Learned estimates of DFT results for known or invented materials:

[ML-r2SCAN] LiNaS3Th (P21/m) (remark: without LO-TO splitting): highest-frequency Γ mode without LO–TO splitting = 391 1/cm
[ML-r2SCAN] Al37As19P19V (P-4m2): estimated energy gap = 0.85 eV
[ML-HSE06] CaCu(FH)4·H2F (P2/c), (010)-oriented surface, from the bulk band edges: ionization potential (IP) = 5.31 eV
[ML-r2SCAN] O4Ra3Zn (P213), (100)-oriented surface: surface formation energy = 0.51 J m-2